{"compound": "W₁₉.₉In₈.₁O₇₁.₉ glass", "method": "ML-r2SCAN+rVV10", "remark": "a learned potential made the glass", "formation energy [eV/atom]": -2.17}
{"compound": "a-Ge–Te–Se (4 at.% Ge, 30 at.% Te and 66 at.% Se)", "method": "ML-r2SCAN+rVV10", "remark": "a learned potential made the glass", "formation energy [eV/atom]": 0.07}